Output of a DFT surrogate for real and hypothetical materials:

amorphous Al65Zr28Si7 oxide by ML-r²SCAN+rVV10 (remark: a learned potential made the glass) → Young's modulus 142 GPa